To the reader: each result here is what a machine-learned model estimates the named functional would give, not a calculation or measurement. Some random noise has been added.

For the dopant segregation energy (best interface site relative to the semiconductor interior, negative if the interface is preferred) for the Si-on-Ge substitution at the interface of Ge(111) with an overlayer of BaSi (relaxed from COD 2311051) (remark: an idealized interface), the ML-estimated r2SCAN value is 0.16 eV.
The short answer is that the ML-estimated r2SCAN dopant segregation energy (positive if the dopant prefers the semiconductor interior to every interface site) for the ScPt3 (relaxed from COD 1523300)/Si(111) heterointerface hosting a substitutional Mg atom (remark: an idealized interface) is about -3.6 eV.
ML-estimated r2SCAN segregation energy for Bi substituting for Si at the Si(001) face beneath a layer of NbCr2 (remark: an idealized interface): -2.2 eV.
The table lists the ML-estimated r2SCAN solute segregation energy (energy with the dopant at its preferred interface site less that with it in the semiconductor) for the O_i defect at the YSi/Ge(001) interface (remark: an idealized interface) as about -2.1 eV.
In this work, the best-site segregation energy for the Mg/SiGe(001) heterointerface hosting the Au interstitial (remark: an idealized interface) at the ML-estimated r2SCAN level is -3.9 eV.
According to ML-estimated r2SCAN, the best-site segregation energy for the Co_i defect at the Si(111) face beneath a layer of Gd5Si3 (relaxed from COD 1533596) (remark: an idealized interface) equals -2.02 eV.
Within the ML-estimated r2SCAN approximation, the minimum segregation energy (interface minus semiconductor interior, at the most favourable site) for substitutional Sb at the buried interface of Ti3Cu4-covered Si(110) (remark: an idealized interface) takes the value about -1.32 eV.
Based on ML-estimated r2SCAN, the interface segregation energy (lowest-energy interface site minus semiconductor bulk site) for an interface between VGe2 and Ge(110) containing Sn substituting for Ge (remark: an idealized interface) is estimated at 0.1 eV.
For substitutional S at an interface site in the WSi2/Ge(110) stack (remark: an idealized interface), the ML-estimated r2SCAN minimum segregation energy (interface minus semiconductor interior, at the most favourable site) is about -2.6 eV.
Density functional theory with ML-estimated r2SCAN puts the dopant segregation energy for an extra Nb atom between lattice sites at the junction of Lu and Si(111) (remark: an idealized interface) at -2.95 eV.
Estimated segregation energy (negative when the best interface site is more stable than a site inside the semiconductor) for one Be atom in place of a host Si atom in the interfacial region of GdSi2/Si(001) (remark: an idealized interface) (ML-estimated r2SCAN): about -1.8 eV.
The entry for a substitutional Sn atom in the interfacial region of PtGe (MnP type)/Si(001) (remark: an idealized interface) records the ML-estimated r2SCAN interface segregation energy as about -0.3 eV.
[ML-estimated r2SCAN] The bulk-to-interface segregation energy for an interface between La and Si(001) containing substitutional B on the Si site (remark: an idealized interface) is -0.7 eV.
This section concerns P at a site normally held by Ge at the buried interface of TaSi2-covered Ge(110) (remark: an idealized interface), whose interface segregation energy (referenced to the dopant inside the semiconductor, negative if the best interface site attracts it) in ML-estimated r2SCAN is -1.7 eV.
